Output of a DFT surrogate for real and hypothetical materials:

Y(0001) on SiC(11−20) (4H structure) / ML-r2SCAN+rVV10 with HSE06 band edges / n-type barrier height: 1.7 eV
BaNi2As2 [I4/mmm], (100) surface / ML-r2SCAN / E_surf: 0.7 J/m2
FeTe2 [#58], point defect As_Te / ML-HSE06 (remark: further charges may be stable) / (0/-1) CTL above the VBM: 0.1 eV
GaLu3SrSiO9 [#14] / ML-HSE06 / estimated VBM–CBM gap: 5.5 eV